- RaSr₄Ti₂In₆O₁₈ (space group P4mm, tetragonal), neutral vacancy on the Sr sublattice (V_Sr), Sr-rich: ML-r²SCAN defect formation enthalpy ΔHf 8.69 eV
- Ra2SrSO6 (space group Fm-3m): ML-r²SCAN CBM effective mass 0.47 m_0
- glassy 29Nb₂O₅–54.2WO₃–11.6ZrO₂–5.2HfO₂ (mol%): ML-r²SCAN+rVV10 (remark: a learned potential made the glass) Young modulus 47.6 GPa
- Sr0.5Pb0.5SnO3/SrSnO3 on Ba0.5Pb0.5TiO3(001): an ML model of a dielectric-dependent hybrid + spin-orbit coupling (remark: this method failed a lab check) valence band lineup (Sr₀.₅Pb₀.₅SnO₃ measured from SrSnO₃) 1.24 eV
- melt-quenched amorphous Mo₆₇Ga₂₀Ge₁₃: ML-r²SCAN (remark: a learned potential made the glass) per-atom formation energy 0.12 eV atom⁻¹
- PbHfO₃/KTaO₃ heterojunction grown on KNbO₃(001): an ML model of a dielectric-dependent hybrid + spin-orbit coupling (remark: this method failed a lab check) conduction band lineup (KTaO₃ measured from PbHfO₃) -0.18 eV
- Ni₂O₃ (space group Fdd2, orthorhombic), neutral vacancy on the O sublattice (V_O), O-rich: ML-r²SCAN defect formation enthalpy ΔHf 1.56 eV
- La₄Tm₃O₁₂ (space group I4̄, tetragonal): ML-r²SCAN (remark: without LO-TO splitting) highest Γ-point phonon frequency 610 cm⁻¹
- Si₀.₇Pr₀.₃O₁.₈₅/4H-SiC: ML-r²SCAN with hybrid band edges (remark: a learned potential made the glass; this method failed a lab check; 4f levels left out) electron tunneling barrier 2.14 eV
- MnCr₂IrO₈ (space group Cmmm, orthorhombic): ML-r²SCAN+U+rVV10 estimated bandgap energy 0.00 eV
- NbRu (101) [P4/mmm]/MgAl₂Se₄ (0001) [R3̄m] interface: ML-r²SCAN+rVV10 with HSE06 band edges (remark: this method failed a lab check) Schottky barrier to the conduction band 0.21 eV
- C18H16O6 (space group P-1): ML-r²SCAN+rVV10 ΔHf -0.29 eV atom⁻¹
- ScTi₄Mn₂ (space group R3̄m, rhombohedral), (101̄4)-oriented surface: ML-r²SCAN surface energy γ 1.73 J/m²
- SrSi₆ (space group Im3̄m, cubic): ML-r²SCAN plasma energy ħω_p 4.28 eV
- SrMgP₂O₇ (space group P1̄, triclinic), neutral vacancy on the Sr sublattice (V_Sr), Sr-rich: ML-r²SCAN defect formation enthalpy ΔHf 11.93 eV
- amorphous SiO₂/HfO₂ with a mixed-oxide dipole layer (75% Nb, 25% Pm): ML-r²SCAN (remark: a learned potential made the glass; this method failed a lab check; the HfO2 is largely crystalline) Vth shift -0.231 V